Estimates for ideal, clean interfaces

P213 RhSi(100) on P4/nmm LaOBr(001) | ML-predicted r²SCAN+rVV10 (remark: this method failed a lab check: work of separation) | work per unit area to separate the interface into two free surfaces 0.37 J m⁻²
Pm-3m HoTl(111)/Pm-3m Sc3InN(100) junction | ML-predicted r²SCAN+rVV10 | work per unit area to separate the interface into two free surfaces 2.35 J m⁻²
P6/mmm YGa2(10-11)/P63/mmc LaSeF(10-12) junction | ML-predicted r²SCAN+rVV10 (remark: this method failed a lab check: work of separation) | work per unit area to separate the interface into two free surfaces 1.36 J m⁻²
I4/m Nb5Te4(110) on Fm-3m PbS(100) | ML-predicted r²SCAN+rVV10 (remark: this method failed a lab check: work of separation) | work per unit area to separate the interface into two free surfaces 0.39 J m⁻²
P-3m1 SiTe2(0001) on Pmn21 Cu3PSe4(010) | ML-predicted r²SCAN+rVV10 (remark: this method failed a lab check: work of separation) | work per unit area to separate the interface into two free surfaces 0.28 J m⁻²
C2/m CuAl(11-2) on Imm2 Cu2SnTe3(010) | ML-predicted r²SCAN+rVV10 | work per unit area to separate the interface into two free surfaces 1.38 J m⁻²
P4/nmm LaOF(101) on Ibam Ba2ZnBi2(110) | ML-predicted r²SCAN+rVV10 | work per unit area to separate the interface into two free surfaces 0.36 J m⁻²
Fm-3m Co(100)/R-3m KLaS2(10-14) junction | ML-predicted r²SCAN+rVV10 (remark: this method failed a lab check: work of separation) | work per unit area to separate the interface into two free surfaces 1.21 J m⁻²